Machine-learning estimates for possibly hypothetical materials (not calculations)

With ML-r2SCAN, we obtain for Al51Pd7Ca4 (space group P-3m1, #164) an estimated bandgap of 0.0 eV.
With ML-HSE06 with spin–orbit coupling, we obtain for Al0.1875Ga0.8125As0.125Sb0.875/AlSb on InAs(001) (remark: this method failed a lab check) a barrier height for holes going from Al0.1875Ga0.8125As0.125Sb0.875 to AlSb of 0.3 eV.
Calculations on amorphous Al-Si-O-N (cation ratio Al:Si = 60:40, N/(N+O) = 0.43) with ML-r2SCAN with HSE06's shift (remark: a learned potential made the glass; this method failed a lab check) yield an estimated optical gap E_opt from Tauc extrapolation of 5.0 eV.
With ML-r2SCAN on a learned potential's paths, we obtain for Ni interstitial migration in PdNi4Be (space group Pnma, #62) (path: the easiest) a diffusion energy barrier of 0.3 eV.
Calculations on rhombohedral Sb2Te2Se(0001)/scheelite-type hafnium germanate (001) with ML-r2SCAN+rVV10 with HSE06 band edges yield a barrier height for holes going from Sb2Te2Se to HfGeO4 of 4.1 eV.
With ML-RPBE, we obtain for the (010) surface of V2CrB3O9 (space group C2/c, #15) a CO adsorption energy (RPBE) of -0.8 eV.
Calculations on the (11-23) surface of CoRaO3 (space group P63/mmc, #194) (from the bulk band edges) with ML-r2SCAN yield a valence band maximum below the vacuum level of 5.1 eV.
With ML-r2SCAN, we obtain for AlIn3P6N14 (space group Cm) an estimated bandgap of 2.2 eV.
With ML-r2SCAN+rVV10, we obtain for perovskite potassium magnesium hydride (110) covered by emplectite BiCuS2(001) (remark: this method failed a lab check) an ideal work of separation (W_sep) of 0.8 J/m^2.
Calculations on CdAg2GeS4 (space group Pna21, #33) with ML-r2SCAN yield an optical dielectric constant of 6.2.
With ML-r2SCAN, we obtain for the (100) surface of Y5N4 (space group P21, #4) a DFT-r2SCAN OH adsorption energy of -3.1 eV.
Calculations on the (100) surface of NaCsAsSe3 (space group P21/c, #14) with ML-r2SCAN+rVV10 yield a specific surface energy of 0.2 J/m^2.
With ML-r2SCAN, we obtain for Ag8Ga7ZnK7F38 (space group Cm, #8) a hole effective mass of 30 m0.
With ML-r2SCAN+rVV10, we obtain for amorphous GaZnTaOx (Ga:Zn:Ta = 76:18:6) (remark: a learned potential made the glass) a per-atom formation energy of -2.0 eV/atom.
Calculations on a pair of Fe_In and In_Fe antisite defects in In5Fe6 (space group C2/m, #12) (charge: 0) with ML-r2SCAN yield a close anti-site pair energy of 0.9 eV.
Calculations on C13H13FNb2O2 (space group P21, #4) with ML-r2SCAN+rVV10 yield a CBM effective mass of 10 m0.
Calculations on Zn11CuLa (space group P-1, #2) with ML-PBEsol with spin–orbit coupling yield an electrical resistivity at 300 K of 19 uOhm cm.
With ML-r2SCAN, we obtain for YNaS2 (space group C2/c, #15) (remark: without LO-TO splitting) a top zone-centre optical mode of 287 cm-1.
With ML-r2SCAN, we obtain for the (10-11) surface of Fe7Al13Nb4Mn2Ca7 (space group R-3m, #166) a vacuum work function of 3.3 eV.
With ML-r2SCAN, we obtain for the (11-20) surface of Nb4Cu13Bi4W5 (space group P63/mmc) a specific surface energy of 1.4 J/m^2.
With ML-HSE06, we obtain for Ni4Cs7F15 (space group P21/c, #14) an optical dielectric constant of 2.3.
Calculations on Pd6Ba2SiSb (space group R-3m, #166) with ML-r2SCAN yield an intraband plasma frequency of 2.8 eV.
With ML-r2SCAN, we obtain for the (110) surface of Ti5Si2SnAs5 (space group P422, #89) a specific surface energy of 1.1 J/m^2.
Calculations on the HfSiS/monolayer platinum diselenide junction with ML-r2SCAN+rVV10 yield a work of separation without relaxation of 0.3 J/m^2.
Calculations on a dilute Mn dopant in bcc Sr with ML-r2SCAN yield a heat of solution with respect to the pure elemental solute of 0.9 eV.
With ML-HSE06, we obtain for GaSm3S6 (space group R-3, #148) (remark: 4f levels left out) an estimated bandgap of 2.7 eV.
Calculations on amorphous Ta0.75Al0.14B0.11Ox with ML-r2SCAN+rVV10 (remark: a learned potential made the glass) yield a per-atom formation energy of -3.0 eV/atom.
With ML-HSE06 with spin–orbit coupling, we obtain for the junction between AlAs0.4375P0.5625 and In0.125Al0.375Ga0.5As0.4375P0.5625, coherently strained to (110)-oriented GaAs (remark: this method failed a lab check) a barrier height for electrons going from AlAs0.4375P0.5625 to In0.125Al0.375Ga0.5As0.4375P0.5625 of 0.3 eV.
With ML-HSE06, we obtain for the (001) surface of Cu2O(WO4) (space group C2/m) (from the bulk band edges) a valence band maximum below the vacuum level of 8.2 eV.
Calculations on a pair of Mn_K and K_Mn antisite defects in GaMn4KSe2 (space group P4/mmm, #123) (charge: 0) with ML-r2SCAN yield a close anti-site pair energy of 3.0 eV.
With ML-r2SCAN+rVV10 on a learned potential's paths, we obtain for Te interstitial migration in ScSb3Te6 (space group R-3m, #166) (path: the easiest) a diffusion energy barrier of 0.3 eV.
Calculations on Ge2GaCr3O8 (space group R-3m, #166) with ML-r2SCAN+U yield a CBM effective mass of 1.3 m0.